Output of a DFT surrogate for possibly hypothetical materials (not calculations):

| Crystal | Method | Remark | Result |
|---|---|---|---|
| GaAs0.25P0.75/Al0.1875Ga0.8125As0.4375Sb0.5625 on GaAs0.5P0.5(001) | ML-HSE06 with spin–orbit coupling | this method failed a lab check | barrier height for holes going from GaAs0.25P0.75 to Al0.1875Ga0.8125As0.4375Sb0.5625 -1.08 eV |
| AlAs–Al0.875Ga0.125As0.5625P0.4375 heterointerface on GaAs(001) | ML-HSE06 with spin–orbit coupling | this method failed a lab check | barrier height for holes going from AlAs to Al0.875Ga0.125As0.5625P0.4375 0.08 eV |
| In0.25Al0.25Ga0.5As/AlAs0.3125Sb0.6875 on In0.125Al0.875As(001) | ML-HSE06 with spin–orbit coupling | this method failed a lab check | barrier height for holes going from In0.25Al0.25Ga0.5As to AlAs0.3125Sb0.6875 -0.49 eV |
| In0.25Ga0.75As0.1875Sb0.8125–GaSb heterointerface on In0.875Al0.125As(001) | ML-HSE06 with spin–orbit coupling | this method failed a lab check | barrier height for holes going from In0.25Ga0.75As0.1875Sb0.8125 to GaSb -0.04 eV |
| AlAs1−xSbx (x = 0.25)–Zn0.875Mg0.125S0.375Te0.625 heterointerface on InP(110) | ML-HSE06 with spin–orbit coupling | this method failed a lab check | barrier height for holes going from AlAs0.75Sb0.25 to Zn0.875Mg0.125S0.375Te0.625 0.38 eV |
| HgxCd1−xS (x = 0.3125)–In0.875Al0.125As0.5P0.5 heterointerface on InP(001) | ML-HSE06 with spin–orbit coupling | this method failed a lab check | barrier height for holes going from Hg0.3125Cd0.6875S to In0.875Al0.125As0.5P0.5 -0.81 eV |
| CdS1−xSex (x = 0.375)–In0.75Ga0.25As0.875P0.125 heterointerface on InP(001) | ML-HSE06 with spin–orbit coupling | this method failed a lab check | barrier height for holes going from CdS0.625Se0.375 to In0.75Ga0.25As0.875P0.125 -1.06 eV |
| InAs1−xPx (x = 0.875)–InAs heterointerface on InP(110) | ML-HSE06 with spin–orbit coupling | this method failed a lab check | barrier height for holes going from InAs0.125P0.875 to InAs -0.55 eV |
| HgxZn1−xSe (x = 0.1875)–AlxGa1−xAs (x = 0.875) heterointerface on AlAs0.875Sb0.125(110) | ML-HSE06 with spin–orbit coupling | this method failed a lab check | barrier height for holes going from Hg0.1875Zn0.8125Se to Al0.875Ga0.125As -0.35 eV |
| Cd0.75Mg0.25S/CdS0.8125Te0.1875 on InP(001) | ML-HSE06 with spin–orbit coupling | this method failed a lab check | barrier height for holes going from Cd0.75Mg0.25S to CdS0.8125Te0.1875 -0.76 eV |
| Si1−xGex (x = 0.1875)–Ge heterointerface on Si0.75Ge0.25(001) | ML-HSE06 with spin–orbit coupling | this method failed a lab check | barrier height for holes going from Si0.8125Ge0.1875 to Ge -0.84 eV |
| ZnxCd1−xTe (x = 0.125)–CdSe1−xTex (x = 0.9375) heterointerface on Zn0.5Mg0.5Te(110) | ML-HSE06 with spin–orbit coupling | this method failed a lab check | barrier height for holes going from Zn0.125Cd0.875Te to CdSe0.0625Te0.9375 0.01 eV |